Compound, Symmetry, Method, Longitudinal sound speed [km/s]
Ba2Pt2Sn, Immm, ML-r2SCAN meta-GGA, 3.16
Cu3Mg2RuIr2Hg, Amm2, ML-r2SCAN meta-GGA, 4.40
lanthanum nickel thallium germanide (La3NiTl3Ge2), "P-62m, no. 189", ML-r2SCAN meta-GGA, 3.52
lithium titanium sulfide (LiTi3S6), "P-3m1, no. 164", ML-r²SCAN+rVV10, 5.34
ZnHg3Ge8S8, "P4/mnc, no. 128", ML-r²SCAN+rVV10, 3.43
intermetallic Cu3In, "I4/mmm, no. 139", ML-r2SCAN meta-GGA, 4.29
CdTaNbO6, C2/m, ML-r2SCAN meta-GGA, 5.40
intermetallic BaPt3In4, "P4/mmm, no. 123", ML-r2SCAN meta-GGA, 3.43
LaCGe, "Cmcm, no. 63", ML-r2SCAN meta-GGA, 4.62
sodium bismuth indium sulfide (Na2BiInS4), "Pmn21, no. 31", ML-r²SCAN+rVV10, 3.39
intermetallic PdAg4Au3, "C2/m, no. 12", ML-r2SCAN meta-GGA, 3.54
calcium iridium antimonide (CaIrSb), "Pnma, no. 62", ML-r2SCAN meta-GGA, 4.15
praseodymium niobium silver antimonide (PrNb2Ag3Sb4), "Pm-3m, no. 221", ML-r2SCAN meta-GGA, 4.20
hafnium rhodium germanide (Hf2RhGe2), "P4/mbm, no. 127", ML-r2SCAN meta-GGA, 4.96
iron platinum germanide (Fe4Pt4Ge), "I4/mmm, no. 139", ML-r2SCAN meta-GGA, 4.42
Ba3CN3, "P63/m, no. 176", ML-r2SCAN meta-GGA, 3.61
MgVP2O7, P21/c, ML-r²SCAN+U, 7.63
Ge2Pd6As, C2/m, ML-r2SCAN meta-GGA, 4.33
intermetallic Ca9Zr4Ni6Au9, "P-4, no. 81", ML-r2SCAN meta-GGA, 3.72
intermetallic Y3Ir2Zn, "P4/mmm, no. 123", ML-r2SCAN meta-GGA, 4.07
intermetallic Ti5WPt4, "P4/mmm, no. 123", ML-r2SCAN meta-GGA, 4.63
tin telluride (SnTe3), "I4/mmm, no. 139", ML-r²SCAN+rVV10, 3.25
Ti3Mn21As6PAu2, "Cm, no. 8", ML-r2SCAN meta-GGA, 4.51
lithium magnesium gallium oxide (LiMg6GaO8), "Fm-3m, no. 225", ML-r2SCAN meta-GGA, 9.03
C10H18Mn2N4O10, "P-1, no. 2", ML-r²SCAN+rVV10, 4.49
intermetallic Ta2Sn, "I4/mmm, no. 139", ML-r2SCAN meta-GGA, 4.63
Ti2RhCu, P4/mmm, ML-r2SCAN meta-GGA, 5.65
intermetallic SrSc4Tl5, "P4/mmm, no. 123", ML-r2SCAN meta-GGA, 3.17
intermetallic MnAu6Ga2, "C2/m, no. 12", ML-r2SCAN meta-GGA, 3.14
intermetallic Fe2In2Co, "Cmmm, no. 65", ML-r2SCAN meta-GGA, 4.52
Ca2PtSiO6, "P-1, no. 2", ML-r²SCAN+U, 6.62
Nb6CoSiRuC6, I-4m2, ML-r2SCAN meta-GGA, 7.85